ML-r2SCAN gives La2Ir2Ga3Al in Cm a Poisson ratio (ν) of 0.340.